Machine-learning estimates, not calculations

N on the O sublattice adjacent to Sr occupying one Sn site in rutile SnO2 in P42/mnm was studied in estimated HSE06 (remark: shallow levels aren't counted), where its +2/+1 level, VBM-referenced equals 1.31 eV. Within ML-predicted HSE06, a nearest-neighbor pair of interstitial C and an Y_Ce substitution in fluorite CeO2 (remark: shallow levels aren't counted) is found to have a transition level above valence band (-1/-2) of 3.2 eV. Sn on C's site next to interstitial Fe in C in Fd-3m was studied in estimated HSE06 (remark: shallow levels aren't counted), where its 0/-1 level, VBM-referenced equals 4.18 eV. Nb on the Si sublattice next to one Ge atom in place of a host Si atom in alpha-quartz SiO2 in P3221 was studied in ML-HSE06 (remark: shallow levels aren't counted), where its transition level above valence band (-1/-2) equals 7.68 eV.